Estimated by a model fitted to DFT

{"compound": "wurtzite AlN", "system": "interstitial Pd atom with charge +2", "method": "ML-r2SCAN", "migration barrier [eV]": 1.53}
{"compound": "α-quartz SiO2", "system": "F on O's site next to Zn on Si's site", "method": "ML-HSE06", "binding energy for F_O(+1) + Zn_Si(-2) → F_O–Zn_Si(-1) [eV]": 4}
{"compound": "GeO2", "space_group": "P42/mnm", "system": "Sb migration by the interstitial mechanism, rutile, charge +1", "method": "ML-r2SCAN", "migration barrier [eV]": 0.87}
{"compound": "β-Ga2O3", "system": "1NN complex of substitutional Mg on the Ga site with the Sc-on-Ga substitution", "method": "estimated HSE06", "remark": "shallow levels aren't counted", "E(+1/0) − E_VBM [eV]": 0.45}
{"compound": "monoclinic HfO2", "space_group": "P21/c", "system": "Te on the O sublattice next to W occupying one Hf site", "method": "ML-HSE06", "remark": "shallow levels aren't counted", "0/-1 charge-state transition energy above the VBM [eV]": 4.49}
{"compound": "4H-SiC", "space_group": "P63mc", "system": "Cr interstitial paired with a single Ge atom replacing Si at nearest-neighbour distance", "method": "ML-estimated HSE06", "pair binding energy (Ge_Si(0) + Cr_i(+2) → Ge_Si–Cr_i(+2)) [eV]": -0.03}
{"compound": "diamond cubic Si", "system": "Cl_i interstitial next to a Na atom at an interstitial site", "method": "estimated HSE06", "complex binding energy for total charge +2 [eV]": -0.06}
{"compound": "Hf0.5Zr0.5O2 in hafnia's polar orthorhombic form, with Hf and Zr in alternate (001) planes", "system": "substitutional Al on the Zr site and the Li_Hf substitutional defect on neighbouring sites", "method": "estimated HSE06", "remark": "shallow levels aren't counted", "ε(-2/-4) − E_V [eV]": 2}
{"compound": "α-Ge", "system": "Te on Ge's site next to interstitial Mn", "method": "estimated HSE06", "defect-pair binding energy for Te_Ge(+2) + Mn_i(+1) → Te_Ge–Mn_i(+3) [eV]": -0.34}
{"compound": "alpha-Al2O3", "space_group": "R-3c", "system": "one Ga atom in place of a host O atom and La occupying one Al site side by side", "method": "ML-HSE06", "remark": "shallow levels aren't counted", "depth of the 0/-1 level below the CBM [eV]": 3.68}
{"compound": "wurtzite GaN", "space_group": "P63mc", "system": "nearest-neighbor pair of carbon substituting for nitrogen and substitutional bromine on the nitrogen sublattice", "method": "surrogate HSE06", "remark": "shallow levels aren't counted", "(+2/+1) level measured from the valence band maximum [eV]": 0.09}
{"compound": "zinc-blende GaSb", "system": "Ge_Ga-Sn_Ga complex", "method": "estimated HSE06", "binding energy of the pair in charge state +2 [eV]": -0.22}
{"compound": "YOF", "system": "interstitial C atom, q = +2, rhombohedral", "method": "ML-r2SCAN", "migration barrier [eV]": 1.31}
{"compound": "2H-WS2", "space_group": "P63/mmc", "system": "1NN complex of the Hf-on-W substitution with the Li interstitial", "method": "surrogate HSE06", "remark": "shallow levels aren't counted", "transition level above valence band (0/-1) [eV]": 0.11}
{"compound": "wurtzite ZnO", "system": "Ba replacing a Zn atom paired with Mo at a Zn site", "method": "ML-HSE06", "remark": "shallow levels aren't counted", "energy of the +2/+1 transition above the valence band top [eV]": 1.88}
{"compound": "cubic BN", "system": "complex of a Ca_B substitution and an extra, interstitial N atom", "method": "estimated HSE06", "remark": "shallow levels aren't counted", "thermodynamic charge transition level (-1/-2) from the valence band [eV]": 4.21}
{"compound": "m-ZrO2", "system": "Zn on the Zr site paired with interstitial Na", "method": "ML-predicted HSE06", "binding energy of the pair in charge state +2 [eV]": 0.48}
{"compound": "zinc-blende BAs", "system": "P on B's site next to interstitial C", "method": "ML-estimated HSE06", "binding energy of the complex formed via P_B(+1) + C_i(0) → P_B–C_i(+1) [eV]": 0.62}
{"compound": "diamond", "system": "substitutional O on the C site and an interstitial Ni atom side by side", "method": "estimated HSE06", "charge-neutral pair binding energy [eV]": 2.72}
{"compound": "zinc-blende InP", "system": "beryllium on the indium site next to a C_i interstitial", "method": "ML-HSE06", "binding energy (positive if they attract) (between neutral defects) [eV]": 1.99}
{"compound": "orthorhombic Si2N2O", "system": "Ga_N substitutional defect and F at a site normally held by O side by side", "method": "surrogate HSE06", "remark": "shallow levels aren't counted", "transition level above valence band (-1/-2) [eV]": 5.15}
{"compound": "cuprite (Cu2O)", "system": "first-neighbour pair formed by a single O vacancy and an extra Mn atom between lattice sites", "method": "surrogate HSE06", "remark": "shallow levels aren't counted", "ε(+1/0) − E_V [eV]": 1.5}
{"compound": "zinc-blende GaP", "space_group": "F-43m", "system": "one In atom in place of a host Ga atom with a single Ti atom replacing Ga as its nearest neighbour", "method": "estimated HSE06", "energy gain upon In_Ga(0) + Ti_Ga(-1) → In_Ga–Ti_Ga(-1) [eV]": 0.03}
{"compound": "zinc-blende GaAs", "system": "-2 state of mobile interstitial C", "method": "surrogate r2SCAN", "long-range migration barrier [eV]": 0.97}
{"compound": "2H-MoS2", "space_group": "P63/mmc", "system": "Hf on Mo's site next to a vacancy of S", "method": "surrogate HSE06", "remark": "shallow levels aren't counted", "thermodynamic charge transition level (0/-1) from the valence band [eV]": 0.11}
{"compound": "rutile TiO2", "space_group": "P42/mnm", "system": "Cr_i interstitial next to a K atom at an interstitial site", "method": "ML-estimated HSE06", "energy lowering upon pairing, Cr_i(+3) + K_i(+1) → Cr_i–K_i(+4) [eV]": -0.04}
{"compound": "CaF2", "space_group": "Fm-3m", "system": "F_i-Ni_i complex", "method": "ML-estimated HSE06", "neutral complex dissociation energy [eV]": 4.09}
{"compound": "rhombohedral LaAlO3", "space_group": "R-3c", "system": "Ga at a site normally held by La and substitutional Sc on the Al site on neighbouring sites", "method": "estimated HSE06", "neutral-state association energy [eV]": 0.33}
{"compound": "zinc-blende ZnSe", "space_group": "F-43m", "system": "Zn at an interstitial site and the O_Se substitutional defect side by side", "method": "surrogate HSE06", "binding energy (positive if they attract) (between neutral defects) [eV]": 0.73}
{"compound": "AlAs", "space_group": "F-43m", "system": "interstitial Ru diffusion, zinc-blende, charge 0", "method": "surrogate HSE06", "energy barrier for diffusion (excluding formation) [eV]": 1.12}
{"compound": "Y2O3", "system": "Lu_Y–V_Y complex in charge state -3, bixbyite", "method": "ML-HSE06", "rate-limiting migration barrier [eV]": 2.92}
{"compound": "SiGe, ordered as zinc blende (the real alloy is random)", "system": "In at a Ge site paired with a vacant Si site", "method": "estimated HSE06", "remark": "shallow levels aren't counted", "ε(-1/-2) referenced to the valence band edge [eV]": 0.77}